Surrogate-model predictions

monoclinic Ba2ZnO3(001) covered by hexagonal HfB2(10-11) by ML-predicted r²SCAN+rVV10 (remark: this method failed a lab check: work of separation) => work of separation per unit area 1.53 J/m2
InSe(0001) (P-6m2) covered by SnSe(010) (Cmcm) by ML-predicted r²SCAN+rVV10 => work of separation per unit area 0.31 J/m2
tetragonal LaCuOS(001) covered by cubic TiCoSb(100) by ML-predicted r²SCAN+rVV10 => work of separation per unit area 1.88 J/m2
I4/mmm TaNi2(001) on Im-3m Ta(100) by ML-predicted r²SCAN+rVV10 => work of separation per unit area 4.73 J/m2
I4/mmm WSi2(001) on Cmcm Fe3Al2Si4(010) by ML-predicted r²SCAN+rVV10 => work of separation per unit area 2.95 J/m2
pyrite-type PdSb2(110) covered by cubic Yb(110) by ML-predicted r²SCAN+rVV10 => work of separation per unit area 2.6 J/m2
L21 Co2FeSi(110) covered by face-centered cubic Pt(100) by ML-predicted r²SCAN+rVV10 => work of separation per unit area 4.77 J/m2
cubic CdS(110) covered by cubic CaTe(100) by ML-predicted r²SCAN+rVV10 => work of separation per unit area 0.41 J/m2
I4/mmm ZrH2(101) on Pca21 ZrO2(100) by ML-predicted r²SCAN+rVV10 (remark: this method failed a lab check: work of separation) => work of separation per unit area 1.56 J/m2
orthorhombic RuB2(110) covered by cubic YSe(100) by ML-predicted r²SCAN+rVV10 => work of separation per unit area 1.99 J/m2
Ti(0001) on TiO2-ended BaTiO3(001) (cubic perovskite structure) by ML-predicted r²SCAN+rVV10 (remark: this method failed a lab check: a work of adhesion's change between two substrates) => interface separation energy 3.52 J/m2
hexagonal BN(0001) covered by orthorhombic PtGe(101) by ML-predicted r²SCAN+rVV10 (remark: this method failed a lab check: work of separation) => work of separation per unit area 0.36 J/m2
rhombohedral NaNO3(0001) covered by cubic PrB6(111) by ML-predicted r²SCAN+rVV10 (remark: this method failed a lab check: work of separation) => work of separation per unit area 0.78 J/m2
trigonal AgScSe2(10-12) covered by tetragonal TiAl3(001) by ML-predicted r²SCAN+rVV10 (remark: this method failed a lab check: work of separation) => work of separation per unit area 1.81 J/m2
B2 HoHg(100) covered by monoclinic Ni3Sn4(100) by ML-predicted r²SCAN+rVV10 => work of separation per unit area 3.21 J/m2
P4/mmm Ba2Nb5O9(001) on Fd-3m HfMo2(110) by ML-predicted r²SCAN+rVV10 => work of separation per unit area 2.69 J/m2